Compound, Symmetry, Case, Theory, Remark, Result
Pd5B4C4S5, Cmce, -, ML-r2SCAN+rVV10, -, estimated band gap Eg 0.14 eV
PdNi4Zn3, P4/mmm, -, ML-r²SCAN, -, bare plasma frequency ωpl 4.94 eV
"crystalline Ir3Ru deposited on a-Al2O3, with 2 interfacial O atoms per nm²", -, -, ML-r²SCAN, a learned potential made the glass, unrelaxed Wad 1.40 J m-2
monolayer ZrSe2 on Ti(0001), -, -, ML-r2SCAN+rVV10, -, work per unit area to rigidly separate the interface 2.65 J m-2
CaScIn3Cu15O14, P1, -, ML-r²SCAN, -, estimated band gap Eg 0.00 eV
Gd2CdO4, Fd-3m, (100) surface, ML-r²SCAN, -, surface energy per unit area 1.06 J m-2
MnAl4NiO8, I41/a, -, ML-GW (G0W0 from r2SCAN), -, estimated band gap Eg 4.39 eV
ZnAl2SiP4, Pmn21, -, ML-r²SCAN, -, ε(0) 10.4
WSi2(101)–Sr(001) interface, -, -, ML-r2SCAN+rVV10, this method failed a lab check, interfacial work of separation 2.06 J m-2
Ra4In2O, I4_1/amd, "Ra and In on each other's sites, charge: 0", ML-r²SCAN, -, E_f (close antisite pair) 1.90 eV
HfSn7O16, I41/a, -, ML-r²SCAN, -, effective mass of electrons 0.270 m_e
Sn2O4Se, P2/m, "neutral oxygen vacancy defect, at the O-rich extreme", ML-r2SCAN+rVV10, -, ΔEf 3.16 eV
LiSrPbReO6, R3, (11-26) surface, ML-r²SCAN, -, ionization potential 5.54 eV
Hf2Ga3/ZnO(000-1) stack, -, -, ML-r2SCAN with HSE06 band edges, this method failed a lab check, n-SBH 0.12 eV
GaP, Pnma, (100) surface, ML-r2SCAN+rVV10, -, ionization potential 5.34 eV
KAsSeO6, P312, oxygen vacancy defect, ML-HSE, further charges may be stable, (+/0) donor level above the valence band 2.31 eV